## C5H9LiO2 in P21/c, No. 14
ML-r2SCAN+rVV10 results
longitudinal wave speed cL: 4.01 km s⁻¹

## Ba2LaZn7Co2Ir3 in P-4m2, No. 115
ML-r2SCAN meta-GGA results
longitudinal wave speed cL: 3.48 km s⁻¹